Estimates, from a fitted model

Columns: ML-estimated energy gap [eV]; ML-estimated thermal conductivity k [W/m·K]; ML-estimated bulk modulus B [GPa]
Li0.6Na2.4KWO5: 4.02 1.37 48
Sr5Zn4Cd6P10: 1.57 3.08 62
LiGaS₀.₅O₁.₅: 4.63 7.6 78
KZn₂BBr₀.₀₈Cl₁.₉₂O₃: 6.35 2.22 28
Ga₀.₃B₀.₇As: 1.70 83 110
KGaSi3Se8: 2.79 0.79 24
Ba₄FeCuW₂O₁₂: 2.00 2.10 130
LiAlS₂: 4.84 10.4 50
La2Ga0.33Sb0.9As0.1S5: 1.91 0.91 52
Ca0.89Sr1.11ZnSO6: 5.66 1.49 80
CsSbSe₂O₈: 4.03 1.82 25
BaCuO₂: 1.38 2.77 90
In₁.₆Zn₀.₄O₃: 3.18 9.4 180
KGa₅Hg₄S₁₂: 2.53 0.90 37
Cd6Si6O24K12: 4.26 2.09 61
Ca₀.₂Sr₀.₈IF: 5.80 1.20 31
Rb₂Nd₂Sb₂S₉: 2.13 0.88 27
La1.61Bi0.39S3: 1.68 0.84 68
Zr₂.₇Ti₀.₃MoN₆: 1.69 5.3 190
Na0.8Li0.2YbS2: 2.59 2.10 53
CrAsO4: 3.19 8.7 90
ZnSc₂Te₄: 0.59 1.52 43
Al₀.₁₉Ga₀.₈₁Sb: 0.92 12.9 57
SbSnBS₄ (P2₁, monoclinic): 2.03 1.20 21
BaW(SeO₄)₂: 3.81 1.43 43
Rb₂SeI₆: 1.27 0.458 14
Re₀.₀₂Tc₀.₉₈O₂: 0.46 14.1 220
BaAg₁.₉₉Cu₀.₀₁SnSe₄ (I-42m, tetragonal): 1.38 0.500 35
La2CoMoO6: 0.38 2.53 150
La₂.₈₇Ca₀.₁₃OsO₇ (Cmcm, orthorhombic): 1.29 1.93 130
Sn₀.₄₄In₀.₅₆Te: 0.48 0.57 30
KSb(SeO₄)₂: 4.02 2.16 26